ML estimates (not first-principles results):

AgS (space group Cmcm); ML-r2SCAN meta-GGA (remark: without LO-TO splitting); highest-frequency Γ mode without LO–TO splitting 398 cm^-1